Learned estimates of DFT results for known or invented materials (not first-principles results).

| formula | symmetry | functional | bulk modulus [GPa] |
|---|---|---|---|
| Al2GaZn4Li3Ge10S10 | C2/m | ML-r2SCAN+rVV10 | 64 |
| Co3VY | Fm-3m | ML-r2SCAN | 124 |
| TaRuO4 | P-1 | ML-r2SCAN | 243 |
| Nb6HgSe8 | P-3 | ML-r2SCAN+rVV10 | 89 |
| La2O2Ag | Pm | ML-r2SCAN | 65 |
| Ti3Sr2O8 | C2/m | ML-r2SCAN | 132 |
| Hf3Y2La4O12 | Ama2 | ML-r2SCAN | 149 |
| KBaRhMoO6 | F-43m | ML-r2SCAN | 183 |
| TlKB8O3 | C222_1 | ML-r2SCAN | 102 |
| V2Nb5 | I4/mmm | ML-r2SCAN | 153 |
| Mg3Nd | P-3m1 | ML-r2SCAN | 40.1 |
| PbZn(BO3)2 | P-1 | ML-r2SCAN | 144 |